Rough figures, taken from calculations and perturbed at random.

The approximate hybrid DFT (HSE06) association energy (positive = bound) for Fermi level at the conduction band minimum for the complex formed by a Zn-site vacancy and a Cl atom occupying a Te lattice site in cubic ZnTe (remark: the host may rearrange around Cl_Te(-1)) is about 0.67 eV.
For the complex formed by a H interstitial and an O-site vacancy in cubic Y2O3 (remark: the atom fills the vacancy), the association energy (positive = bound) for V_O⁺² + H_i⁻¹ → (V_O–H_i)⁺¹ at the approximate DFT (r2SCAN) level of theory is 2.86 eV.
For B on Al's site next to Si on Al's site in wurtzite AlN (P63mc), the association energy (positive = bound) for B_Al⁰ + Si_Al⁺¹ → (B_Al–Si_Al)⁺¹ expected from approximate hybrid DFT (HSE06) is 0.46 eV.
System: the complex formed by a P atom occupying a Si lattice site and a N atom occupying a C lattice site in 4H-SiC; functional: approximate hybrid DFT (HSE06); association energy (positive = bound) for Fermi level at the valence band maximum: -0.7 eV.
If approximate hybrid DFT (HSE06) is used for Al on C's site next to Al on C's site in C (Fd-3m), the resulting association energy (positive = bound) for Al_C⁰ + Al_C⁰ → (Al_C–Al_C)⁰ is 2.8 eV.
The approximate hybrid DFT (HSE06) functional places the association energy (positive = bound) for Fermi level at the host's own trapped hole's level for the complex formed by a H interstitial and a Si atom occupying a Ga lattice site in β-Ga2O3 at about -0.57 eV.
The approximate DFT (r2SCAN) result for the association energy (positive = bound) for Hf_Si⁰ + V_Si⁻¹ → (Hf_Si–V_Si)⁻¹ of the complex formed by a Si-site vacancy and a Hf atom occupying a Si lattice site in beta-Si3N4 (remark: the host may rearrange around Hf_Si–v_Si(-1); Hf_Si–v_Si can rearrange into a lower defect; v_Si can rearrange into a lower defect) is about 1.96 eV.
The value we adopt for the approximate hybrid DFT (HSE06) association energy (positive = bound) for Cl_O⁺¹ + Ge_Ga⁺¹ → (Cl_O–Ge_Ga)⁺² of the complex formed by a Ge atom occupying a Ga lattice site and a Cl atom occupying an O lattice site in monoclinic Ga2O3 is about -0.79 eV.
The approximate PBE0 data give the association energy (positive = bound) for B_N⁻² + C_N⁻¹ → (B_N–C_N)⁻³ for the complex formed by a C atom occupying a N lattice site and antisite B on the N sublattice in hexagonal BN (remark: B_N–C_N(-3) may not be converged) as about -1.47 eV.
The approximate PBE0 data give the association energy (positive = bound) for N_O⁺¹ + S_O⁺⁴ → (N_O–S_O)⁺⁵ for the complex formed by a S atom occupying an O lattice site and a N atom occupying an O lattice site in β-Ga2O3 (remark: N_O–S_O(+5) may not be converged; the host may rearrange around N_O–S_O(+5); S_O(+4) may not be converged; the host may rearrange around S_O(+4)) as about 0.70 eV.
Method: approximate hybrid DFT (HSE06); property: association energy (positive = bound) for F_C⁺¹ + V_Si⁻¹ → (F_C–V_Si)⁰; structure: the complex formed by a Si-site vacancy and a F atom occupying a C lattice site in 4H-SiC (remark: v_Si can rearrange into a lower defect); value: 4.0 eV.
System: the N–vacancy pair in diamond cubic Si (remark: the host may rearrange around v_Si(-2)); functional: approximate hybrid DFT (HSE06); association energy (positive = bound) for Fermi level at the conduction band minimum: about 1.86 eV.
When the complex formed by an In atom occupying a Zn lattice site and an Ag atom occupying a Zn lattice site in zincite (ZnO) is treated with approximate DFT (r2SCAN), the association energy (positive = bound) for Ag_Zn⁻¹ + In_Zn⁺¹ → (Ag_Zn–In_Zn)⁰ is 0.6 eV.
For reference, the approximate hybrid DFT (HSE06) association energy (positive = bound) for P_Se⁻¹ + H_i⁺¹ → (P_Se–H_i)⁰ for P on Se's site next to interstitial H in 2H-WSe2 (P63/mmc) is about 1.57 eV.
With the approximate hybrid DFT (HSE06) functional, the association energy (positive = bound) for Fermi level at the conduction band minimum for the complex formed by a Sr atom occupying a Zr lattice site and a Si atom occupying a Zr lattice site in monoclinic ZrO2 (remark: some electrons of Si_Zr(-2) may be the host's own) works out to about 0.21 eV.
The approximate hybrid DFT (HSE06) result for the association energy (positive = bound) for La_Hf⁻¹ + N_O⁰ → (La_Hf–N_O)⁻¹ of the complex formed by a N atom occupying an O lattice site and a La atom occupying a Hf lattice site in HfSiO4 (I4_1/amd) is 0.0 eV.
Going by approximate PBE0, the association energy (positive = bound) for N_O⁰ + N_O⁺¹ → (N_O–N_O)⁺¹ for the complex formed by a N atom occupying an O lattice site and a N atom occupying an O lattice site in α-quartz SiO2 (P3_221) should be 2.6 eV.
